Neural-network predictions for real and hypothetical materials:

ML-r2SCAN meta-GGA run on SnSb2O6 (C2/c), (100) surface finished: VBM depth below vacuum = 5.8 eV
ML-r2SCAN+U+rVV10 run on (33-1) Ba2MnOF6 surface (Cc, no. 9) finished: VBM depth below vacuum = 7.1 eV
ML-r2SCAN+rVV10 run on (010) CsMg2ScBe3Te7 surface (C2/c, no. 15) finished: VBM depth below vacuum = 5.0 eV
ML-r2SCAN meta-GGA run on (001) NbOCl3 surface (P-42_1m, no. 113) finished: VBM depth below vacuum = 8.3 eV